A fitted model's guesses:

NiC4N2H4Cl2 (C2/m, #12); ML-r2SCAN+rVV10; hole mass 3.4 m_e
Cd3O2S(100) surface (Cc, #9), from the bulk band edges; ML-r²SCAN; VBM depth below vacuum 5.94 eV
Eu4SbAsH6 (P-1, #2); ML-r²SCAN (remark: without LO-TO splitting); highest Γ-point phonon frequency 1441 cm-1
Mn (I-43m), dilute Sb solute; ML-r²SCAN; ΔH_sol (elemental solute reference) -0.29 eV
ZnBr2 (I-42d, #122); ML-r²SCAN; estimated band gap Eg 3.82 eV
Fe6Ni7H8 (P6_3/mmc, #194); ML-r²SCAN; bulk modulus B0 182 GPa
LaGa3O6 (Cc); ML-r²SCAN; static k value 13.9
Ag2GaCrO4(10-10) surface (P-3m1, #164); ML-r²SCAN; VBM depth below vacuum 5.08 eV
β-Al1.25In0.5Ga0.25O3/β-In0.25Ga1.75O3 on β-Al0.75Ga1.25O3(010); an ML model of a dielectric-dependent hybrid+SOC (remark: this method failed a lab check); conduction-band offset (β-In0.25Ga1.75O3 minus β-Al1.25In0.5Ga0.25O3) -0.62 eV
MgCu6TeS4 (R-3, #148), magnesium diffusion via vacancies, path: the easiest; ML-r2SCAN+rVV10 on a learned potential's paths; diffusion barrier 1.00 eV
SrMg9Zn2 (I4_1/amd, #141); ML-r²SCAN; plasma energy ħω_p 3.37 eV
PtS2 (P6_3mc, #186); ML-HSE06; optical dielectric constant 11.4
LaPtCuAl2 (P2_1/m, #11); ML-r²SCAN; bulk modulus B0 104 GPa
interface between ErGa3 and Ga2AsSb(110); ML-r²SCAN; interface energy 0.48 J/m^2
SbAl3O6 (R32); ML-r2SCAN, quasi-harmonic to first order; r2SCAN-calculated average linear thermal expansivity at T = 300 K 3.8 ×10⁻⁶ K⁻¹
Hg3Zn4S7 (P6_3, #173); ML-r²SCAN; estimated band gap Eg 1.16 eV